# Neural-network predictions (not calculations)

We ran ML-r2SCAN with HSE06's shift on a-W₀.₄₆Lu₀.₃₉Ge₀.₁₅O₁.₈₅N₀.₂₈ (remark: a learned potential made the glass; this method failed a lab check) and found that its predicted Tauc gap is 3.84 eV.
We ran ML-r2SCAN with HSE06's shift on a-TiO₂–HfO₂ (75 mol% TiO₂, 25 mol% HfO₂) (remark: a learned potential made the glass; this method failed a lab check) and found that its predicted Tauc gap is 4.08 eV.
When a-Si₀.₅₃Ca₀.₄₁Y₀.₀₆O₁.₁₅N₀.₂₇ is calculated with ML-r2SCAN with HSE06's shift (remark: a learned potential made the glass; this method failed a lab check), the predicted Tauc gap is 5.31 eV.
We ran ML-r2SCAN with HSE06's shift on a-SnO₂–Ta₂O₅ (83 mol% SnO₂, 17 mol% Ta₂O₅) (remark: a learned potential made the glass; this method failed a lab check) and found that its predicted Tauc gap is 3.37 eV.
When a-SiO₂–HfO₂–Al₂O₃ (63 mol% SiO₂, 28.3 mol% HfO₂, 8.7 mol% Al₂O₃) is calculated with ML-r2SCAN with HSE06's shift (remark: a learned potential made the glass; this method failed a lab check), the predicted Tauc gap is 6.20 eV.
When amorphous Al80W20 oxynitride with 14% N is calculated with ML-r2SCAN with HSE06's shift (remark: a learned potential made the glass; this method failed a lab check), the predicted Tauc gap is 4.01 eV.
When amorphous Co73Si27 oxide is calculated with ML-r2SCAN with HSE06's shift (remark: a learned potential made the glass; this method failed a lab check), the predicted Tauc gap is 3.95 eV.
When a-SiO₂–Ta₂O₅–Y₂O₃–Ga₂O₃ (67.5 mol% SiO₂, 18.5 mol% Ta₂O₅, 6.6 mol% Y₂O₃, 7.3 mol% Ga₂O₃) is calculated with ML-r2SCAN with HSE06's shift (remark: a learned potential made the glass; this method failed a lab check), the predicted Tauc gap is 5.26 eV.
We ran ML-r2SCAN with HSE06's shift on a-ZnO–WO₃–GeO₂–Ga₂O₃ (70.4 mol% ZnO, 18.4 mol% WO₃, 9.2 mol% GeO₂, 2 mol% Ga₂O₃) (remark: a learned potential made the glass; this method failed a lab check) and found that its predicted Tauc gap is 3.66 eV.
When a-BaO–TeO₂–Al₂O₃ (47.8 mol% BaO, 41.1 mol% TeO₂, 11.1 mol% Al₂O₃) is calculated with ML-r2SCAN with HSE06's shift (remark: a learned potential made the glass; this method failed a lab check), the predicted Tauc gap is 3.94 eV.
When amorphous Ga13Se29P58 is calculated with ML-r2SCAN with HSE06's shift (remark: a learned potential made the glass; this method failed a lab check), the predicted Tauc gap is 1.63 eV.
We ran ML-r2SCAN with HSE06's shift on a-WO₃–Nb₂O₅ (86.4 mol% WO₃, 13.6 mol% Nb₂O₅) (remark: a learned potential made the glass; this method failed a lab check) and found that its predicted Tauc gap is 3.95 eV.
When a-SiO₂–La₂O₃–Al₂O₃ (71 mol% SiO₂, 23.9 mol% La₂O₃, 5.2 mol% Al₂O₃) is calculated with ML-r2SCAN with HSE06's shift (remark: a learned potential made the glass; this method failed a lab check), the predicted Tauc gap is 6.46 eV.
We ran ML-r2SCAN with HSE06's shift on amorphous Ti60Hf40 oxide (remark: a learned potential made the glass; this method failed a lab check) and found that its predicted Tauc gap is 4.14 eV.
When a-Te₇₀Sn₃₀ is calculated with ML-r2SCAN with HSE06's shift (remark: a learned potential made the glass; this method failed a lab check), the predicted Tauc gap is 0.29 eV.
We ran ML-r2SCAN with HSE06's shift on amorphous Zr39Si33Al28 oxide (remark: a learned potential made the glass; this method failed a lab check) and found that its predicted Tauc gap is 5.52 eV.